# Surrogate-model predictions for real and hypothetical materials (not first-principles results)

[ML-HSE06] Na₄SiSe₄ (space group #62): predicted Eg = 3.26 eV
[ML-r2SCAN+rVV10] calcium yttrium bismuth selenide (CaY₄BiSe₄) (space group #87): predicted Eg = 0.00 eV